Machine-learning estimates, not calculations

Cmcm TaB(010) on I4/mmm Ba2ZrO4(001) / surrogate r²SCAN+rVV10 (remark: this method failed a lab check: work of separation) / work of separation 1.26 J/m²
RbNdS2(10-14)/BaBiO3(111) / surrogate r²SCAN+rVV10 / work of separation 1.05 J/m²
P43212 Cu2S(101) on P4/nmm SnO(001) / surrogate r²SCAN+rVV10 / work of separation 0.58 J/m²
Pnma FeB(210) on P-3m1 Pr2O2S(01-11) / surrogate r²SCAN+rVV10 (remark: this method failed a lab check: work of separation) / work of separation 1.28 J/m²
TaC(100)/ThTe(100) / surrogate r²SCAN+rVV10 / work of separation 2.76 J/m²
CuAu(101)/MgGeN2(010) / surrogate r²SCAN+rVV10 (remark: this method failed a lab check: work of separation) / work of separation 1.47 J/m²
RuB2(110)/NaCl(100) / surrogate r²SCAN+rVV10 (remark: this method failed a lab check: work of separation) / work of separation 0.48 J/m²
V2C(110)/Mo2C(010) / surrogate r²SCAN+rVV10 / work of separation 5.68 J/m²
TiSi2(010) (Cmcm)/Ca2Ge(100) / surrogate r²SCAN+rVV10 (remark: this method failed a lab check: work of separation) / work of separation 1.28 J/m²
PtCoO2(0001)/MgBr2(0001) / surrogate r²SCAN+rVV10 (remark: this method failed a lab check: work of separation) / work of separation 0.91 J/m²
P3121 IrGe4(10-10) on Pnma TiB(001) / surrogate r²SCAN+rVV10 / work of separation 3.44 J/m²
Immm Na2PtO2(010) on Fm-3m HgF2(110) / surrogate r²SCAN+rVV10 / work of separation 1.71 J/m²